Estimates from a network trained on simulations (not first-principles results):

According to ML-HSE06 + SOC, the junction between InAs and In0.4375Ga0.5625As0.5625P0.4375 (substrate: GaSb(001)) (remark: this method failed a lab check) has a VBO (first layer − the second layer) of -0.11 eV.
According to ML-HSE06 + SOC, the junction between Cd0.6875Mg0.3125S and Hg0.3125Zn0.3125Mg0.375Se (substrate: InP(110)) (remark: this method failed a lab check) has a VBO (first layer − the second layer) of -0.72 eV.
According to ML-HSE06 + SOC, GaSb/In0.5Al0.5As0.5625Sb0.4375 on GaAs0.375Sb0.625(110) (remark: this method failed a lab check) has a VBO (first layer − the second layer) of 0.58 eV.
At the ML-HSE06 + SOC level, the junction between GaAs0.625Sb0.375 and Al0.625Ga0.375As (substrate: GaAs(110)) (remark: this method failed a lab check) shows a VBO (first layer − the second layer) of 0.94 eV.
At the ML-HSE06 + SOC level, the junction between InAs0.875Sb0.125 and In0.5Al0.5As0.25P0.75 (substrate: In0.875Al0.125As(001)) (remark: this method failed a lab check) shows a VBO (first layer − the second layer) of 0.51 eV.
At the ML-HSE06 + SOC level, the junction between In0.9375Al0.0625P and In0.125Ga0.875As (substrate: InP(001)) (remark: this method failed a lab check) shows a VBO (first layer − the second layer) of -0.59 eV.
According to ML-HSE06 + SOC, the junction between Al0.5625Ga0.4375As0.625Sb0.375 and InAs (substrate: GaSb(001)) (remark: this method failed a lab check) has a VBO (first layer − the second layer) of 0.22 eV.
At the ML-HSE06 + SOC level, the junction between Zn0.8125Mg0.1875S0.1875Te0.8125 and MgSe (substrate: ZnTe(001)) (remark: this method failed a lab check) shows a VBO (first layer − the second layer) of 1.45 eV.
At the ML-HSE06 + SOC level, Zn0.3125Cd0.6875Te/Hg0.25Zn0.75Te on InSb(110) (remark: this method failed a lab check) shows a VBO (first layer − the second layer) of -0.24 eV.
At the ML-HSE06 + SOC level, the junction between In0.625Ga0.375As and In0.6875Ga0.3125As0.6875Sb0.3125 (substrate: In0.5625Al0.4375As(001)) (remark: this method failed a lab check) shows a VBO (first layer − the second layer) of -0.43 eV.
At the ML-HSE06 + SOC level, the junction between In0.5625Al0.0625Ga0.375As and Al0.5625Ga0.4375As0.3125P0.6875 (substrate: GaAs(001)) (remark: this method failed a lab check) shows a VBO (first layer − the second layer) of 0.68 eV.
According to ML-HSE06 + SOC, the junction between CdS0.6875Te0.3125 and In0.3125Al0.6875As0.375Sb0.625 (substrate: GaSb(001)) (remark: this method failed a lab check) has a VBO (first layer − the second layer) of -0.81 eV.